Estimated by a model fitted to DFT

compound  functional  remark  interfacial work of separation [J m⁻²]
tetragonal Pr₂O₂Te(101) covered by tetragonal MnPd(110)  ML-predicted r2SCAN+rVV10  this method failed a lab check: work of separation  1.12
Pm-3n V3Sb(100) on F-43m BAs(111)A  ML-predicted r2SCAN+rVV10  this method failed a lab check: work of separation  3.14
hexagonal CdS(112̄0) covered by tetragonal InGaAs₂(100) [zincblende (110)]  ML-predicted r2SCAN+rVV10  -  0.58
cubic RbI(110) covered by ferroelectric orthorhombic HfO₂(100)  ML-predicted r2SCAN+rVV10  -  0.43